Machine-learning estimates, not calculations

monoclinic HfO2 in No. 14, B substituting for Hf adjacent to Cd substituting for Hf
functional: ML-predicted HSE06
remark: shallow levels aren't counted
ε(+1/0) − Ev: 0.73 eV

alpha-quartz GeO2, Sn substituting for Ge adjacent to a Li interstitial
functional: ML-HSE06
remark: shallow levels aren't counted
ε(+1/−1) − Ev: 4.31 eV

zinc-blende InP in F-43m, Si on In's site next to Ti on In's site
functional: ML-predicted HSE06
remark: shallow levels aren't counted
ε(+2/+1) − Ev: 0.75 eV

β-Si3N4, Ag substituting for Si adjacent to As substituting for N
functional: ML-estimated HSE06
remark: shallow levels aren't counted
ε(−1/−2) − Ev: 3.09 eV

alpha-Al2O3 in R-3c, Be on Al's site next to interstitial Al
functional: estimated HSE06
remark: shallow levels aren't counted
ε(0/−1) − Ev: 8.09 eV

HfZrO4 in No. 7, Fe interstitial adjacent to a N interstitial, ordered alloy structure
functional: ML-HSE06
remark: shallow levels aren't counted
ε(+5/+4) − Ev: 1.33 eV

ZnO, Ga substituting for Zn adjacent to Mo substituting for Zn
functional: surrogate HSE06
remark: shallow levels aren't counted
ε(+2/+1) − Ev: 2.33 eV

AlN, P substituting for N adjacent to a H interstitial
functional: ML-estimated HSE06
remark: shallow levels aren't counted
ε(+3/+1) − Ev: 0.1 eV